Estimates for ideal, clean interfaces

{"formula": "P4₂/mnm TaO₂(110)/Pm3̄m SrZrO₃(100) interface", "xc": "ML-estimated r2SCAN+rVV10", "remark": "this method failed a lab check: work of separation", "work of separation per unit area [J/m²]": 2.1}
{"formula": "P4/nmm ZrSiSe(001)/P3̄1m Ta₂N(112̄1̄) interface", "xc": "ML-estimated r2SCAN+rVV10", "work of separation per unit area [J/m²]": 1.5}
{"formula": "P63/mmc Co(0001) on Fm-3m Ag(100)", "xc": "ML-estimated r2SCAN+rVV10", "work of separation per unit area [J/m²]": 2.7}
{"formula": "Fm3̄m Li₂S(110)/P4̄m2 InGaP₂(112) [zincblende (110)] interface", "xc": "ML-estimated r2SCAN+rVV10", "work of separation per unit area [J/m²]": 1.2}